Estimates for ideal, clean interfaces

Pa-3 CuS2(100) on Pm-3m YZn(100)
functional: ML-r2SCAN+rVV10
work of separation: 4.99 J/m²

P63/mmc NbSe2(0001) on Pnma ZrGe(001)
functional: ML-r2SCAN+rVV10
work of separation: 1.22 J/m²

P6/mmm LaGa2(0001) on I41md NbP(103)
functional: ML-r2SCAN+rVV10
work of separation: 2.64 J/m²

film of cubic CdF₂(110) on rhombohedral LaAlO₃(10-14)
functional: ML-r2SCAN+rVV10
work of separation: 1.77 J/m²

film of ε-GaSe(0001) on rhombohedral Bi₂Se₃(0001)
functional: ML-r2SCAN+rVV10
work of separation: 0.23 J/m²

film of hexagonal NbN(10-12) on tetragonal BaHfN₂(001)
functional: ML-r2SCAN+rVV10
remark: this method failed a lab check: work of separation
work of separation: 2.27 J/m²

film of hexagonal Ta₂AlC(0001) on orthorhombic LaGaO₃(100)
functional: ML-r2SCAN+rVV10
remark: this method failed a lab check: work of separation
work of separation: 2.97 J/m²

film of cubic RbCl(110) on fergusonite GdNbO₄(110)
functional: ML-r2SCAN+rVV10
work of separation: 0.81 J/m²

film of monoclinic TaTe₂(20-1) on tetragonal Nb₃Si₂(110)
functional: ML-r2SCAN+rVV10
work of separation: 1.85 J/m²

film of hexagonal NbB₂(0001) on zinc-blende BeTe(111)B
functional: ML-r2SCAN+rVV10
remark: this method failed a lab check: work of separation
work of separation: 2.23 J/m²

film of fcc Cu(111) on rhombohedral TlSbTe₂(11-20)
functional: ML-r2SCAN+rVV10
remark: this method failed a lab check: work of separation
work of separation: 1.19 J/m²

film of hexagonal Nb₃S₄(10-10) on L12 Ni₃Si(110)
functional: ML-r2SCAN+rVV10
work of separation: 2.64 J/m²

film of cubic KCl(110) on tetragonal Ba₃In₂O₆(001)
functional: ML-r2SCAN+rVV10
work of separation: 0.45 J/m²

film of L21 Co₂FeAl(110) on cubic AlP(110)
functional: ML-r2SCAN+rVV10
remark: this method failed a lab check: work of separation
work of separation: 2.38 J/m²

I4/mcm Nb5Ge3(110) on Pm-3m KTaO3(110)
functional: ML-r2SCAN+rVV10
remark: this method failed a lab check: work of separation
work of separation: 1.68 J/m²

film of orthorhombic ScGe(001) on cubic V₃Sn(100)
functional: ML-r2SCAN+rVV10
work of separation: 3.36 J/m²

film of tetragonal PtS(101) on tetragonal Cu₂WS₄(001)
functional: ML-r2SCAN+rVV10
work of separation: 0.24 J/m²

film of α-Pt₂Si(112) on bcc Ta(110)
functional: ML-r2SCAN+rVV10
work of separation: 4.47 J/m²

film of C40 NbGe₂(0001) on tetragonal TiAl₃(101)
functional: ML-r2SCAN+rVV10
work of separation: 3.28 J/m²

film of cubic Ir(111) on orthorhombic BaSiO₃(001)
functional: ML-r2SCAN+rVV10
remark: this method failed a lab check: work of separation
work of separation: 1.09 J/m²

Fm-3m HgPo(100) on P-3m1 Ag2BaS2(0001)
functional: ML-r2SCAN+rVV10
remark: this method failed a lab check: work of separation
work of separation: 0.75 J/m²

film of anti-ThCr2Si2-type La₂BiO₂(103) on hexagonal TaB₂(0001)
functional: ML-r2SCAN+rVV10
work of separation: 2.12 J/m²

film of bcc Nb(110) on tetragonal Nb₃Si₂(110)
functional: ML-r2SCAN+rVV10
work of separation: 4.4 J/m²

film of Chevrel-phase Mo₃Te₄(10-11) on tetragonal Ir₃Si(101)
functional: ML-r2SCAN+rVV10
work of separation: 1.77 J/m²